ML-r2SCAN+rVV10 gives Cr(111)/CsS(011) (remark: this method failed a lab check) a work of separation W_sep of 1.60 J m-2.

ML-r2SCAN predicts that GdSc3O6 in P321 has an incompressibility of 169 GPa.

ML-HSE06 gives CuScSe2 in P3m1 an estimated VBM–CBM gap of 1.54 eV.

ML-r2SCAN+rVV10 gives the (110) surface of La3In in Pm-3m a work function of 2.88 eV.

ML-r2SCAN predicts that the (010) surface of Y2Hf3Sc10Si5 in Fmmm has a specific surface energy of 1.36 J m-2.

ML-HSE06 gives amorphous Ge9Sb11Ga15Se65 (remark: a learned potential made the glass) an estimated bandgap energy with band tails omitted of 2.12 eV.

ML-r2SCAN gives Pd5Pt6Ga in Pmmm an unscreened plasma frequency of 4.82 eV.

ML-r2SCAN predicts that MgPdF4 in I4/mcm has an electron effective mass of 2.9 m0.

ML-r2SCAN gives Ta3MnCo2(012) in Fmm2 a specific surface energy of 2.82 J m-2.

ML-r2SCAN predicts that La12GaCo3Pt3 in Cmm2 has an estimated VBM–CBM gap of 0.00 eV.

ML-r2SCAN+rVV10 predicts that a-Zr0.47Ta0.36W0.17O2.35 (remark: a learned potential made the glass) has an energy of formation ΔEf of -3.14 eV per atom.

ML-r2SCAN predicts that Al3ZnGa3 in R3m has an estimated VBM–CBM gap of 0.00 eV.

ML-r2SCAN+rVV10 with HSE06 band edges gives rhombohedral Ga2O3(01-12) on a Sn2S3(001) substrate a band offset VBM(film) − VBM(substrate) of -2.73 eV.

ML-r2SCAN predicts that RbSc3O5 in Pnma has a hole effective mass mp* of 4.8 m0.

ML-r2SCAN+D3 predicts that a-Se0.53Si0.22Sb0.17Te0.08 (remark: a learned potential made the glass) has an estimated bandgap energy with band tails omitted of 1.86 eV.

ML-r2SCAN gives VH2 on InGaP2(110) an interfacial energy γ of 1.04 J m-2.

ML-r2SCAN gives CsRb5ZnSi8O20 in Pm a direction-averaged phonon thermal conductivity of the isotopically pure crystal at room temperature from the Boltzmann transport equation with r2SCAN of 0.79 W m⁻¹ K⁻¹.

ML-r2SCAN gives amorphous As45La41Sc14 oxide (remark: a learned potential made the glass) a per-atom formation energy of -2.91 eV per atom.

ML-r2SCAN with HSE06 band edges predicts that Ni4B3 on 6H-SiC(0001) (remark: this method failed a lab check) has an n-type Schottky barrier height of 1.33 eV.

ML-HSE06 predicts that K3In2Cl9(010) in Pmc21 (from the bulk band edges) has an ionization energy of 7.93 eV.

ML-r2SCAN+rVV10 gives single-layer GaTe supported on Bi(0001) a work of adhesion W_adh for rigid separation of 0.23 J m-2.

ML-r2SCAN predicts that ScZrTaOs3(112) in P4mm has a specific surface energy of 2.80 J m-2.

ML-r2SCAN gives CaYCuSe3 in P21/m a direction-averaged phonon thermal conductivity of the isotopically pure crystal at room temperature from the Boltzmann transport equation with r2SCAN of 1.80 W m⁻¹ K⁻¹.

ML-r2SCAN gives IrPt on an amorphous HfO2 substrate (remark: a learned potential made the glass) a work of adhesion Wad for rigid separation of 1.61 J m-2.